# Machine-learning estimates for known or invented materials

| compound | symmetry | system | theory | remark | E_vac − E_VBM [eV] |
|---|---|---|---|---|---|
| Fr2KNbTe4 (francium potassium niobium telluride) | I-42m | (110) surface | ML-r2SCAN+rVV10 | - | 4.06 |
| boron monoxide | P2/c | (151) surface | ML-r2SCAN | - | 6.59 |
| ZnSBr2 | R3m | (11-23) surface | ML-r2SCAN | - | 6.29 |
| Na3NbTe4 (sodium niobium telluride) | I-43m | (100) surface | ML-r2SCAN+rVV10 | - | 5.44 |
| trichloroborane | C2/m | (001) surface | ML-r2SCAN+rVV10 | - | 8.03 |
| LaCdPO | P4/nmm | (103) surface | ML-r2SCAN | - | 3.83 |
| LiSbSe2 | Fd-3m | (100) surface | ML-r2SCAN | - | 4.75 |
| Bi3O4Br | Pnna | (012) surface | ML-LDA | - | 5.94 |
| In2GeS | I-42d | (110) surface | ML-r2SCAN | - | 5.04 |
| Rb2WO3(SeO3) | P213 | (110) surface | ML-r2SCAN | - | 6.12 |
| K5ReN4 | Pmmn | (011) surface | ML-r2SCAN | - | 2.07 |
| Ga2WN4 (gallium tungsten nitride) | I-4 | (120) surface | ML-r2SCAN+rVV10 | - | 5.71 |
| Cs2LiYF6 (cesium lithium yttrium fluoride) | Fm-3m | (100) surface | ML-r2SCAN | - | 7.20 |
| Ca4ZrN4 | P-1 | (01-1) surface | ML-r2SCAN | - | 2.44 |
| BeZn2Se3 (beryllium zinc selenide) | Cc | (010) surface | ML-r2SCAN+rVV10 | - | 6.08 |
| RbFeSiO4 | P21 | (10-1) surface | ML-PBEsol | - | 4.92 |
| Rb2PdF4 (rubidium palladium fluoride) | P-4b2 | (001) surface | ML-r2SCAN | - | 4.57 |
| Al4Te3S3 | P4/ncc | (001) surface | ML-r2SCAN | - | 5.76 |
| Be5SeS4 | I-4m2 | (112) surface | ML-r2SCAN+rVV10 | - | 6.51 |
| Ho3CoO6 | Cmc21 | (010) surface | ML-r2SCAN+rVV10 | 4f levels left out | 5.60 |
| Sr2Cu2TeO6Br2 | P21/c | (010) surface | ML-r2SCAN | - | 5.81 |
| Na2Al2Fe4Si3Te14 | R-3 | (11-26) surface | ML-r2SCAN+rVV10 | - | 5.02 |
| Ca4Nb5GaO18 (calcium niobium gallium oxide) | P-1 | (011) surface | ML-r2SCAN | - | 6.92 |
| Li2LaYSe4 (lithium lanthanum yttrium selenide) | P2/m | (001) surface | ML-r2SCAN | - | 4.98 |
| Na4BeP2 (sodium beryllium phosphide) | R-3m | (10-14) surface | ML-r2SCAN | - | 3.10 |
| Nd3GaS6 (neodymium gallium sulfide) | Pnnm | (010) surface | ML-r2SCAN | 4f levels left out | 5.83 |
| Al3PS3 | Cm | (010) surface | ML-r2SCAN | - | 6.14 |
| Na2Li2B2O5 | Cmcm | (110) surface | ML-r2SCAN | - | 4.32 |
| NiMg2Nb2O8 (nickel magnesium niobium oxide) | C2/c | (100) surface | ML-r2SCAN | - | 5.68 |
| Li4Sn3Se8 (lithium tin selenide) | P4132 | (100) surface | ML-r2SCAN+rVV10 | - | 5.85 |
| Mg4ZnS5 | R3m | (11-20) surface | ML-r2SCAN | - | 6.46 |
| Na2BaMgI6 | R3 | (0001) surface | ML-r2SCAN | - | 6.85 |